Task: estimate the ML-RPBE result for the (303̄1) hexagonal TbIrGe surface [#189].
Answer: RPBE adsorption energy of CO -1.87 eV

Q: What does ML-r²SCAN give for rhombohedral NaSr₃BiO₆ [#167]?
A: The incompressibility is 88 GPa.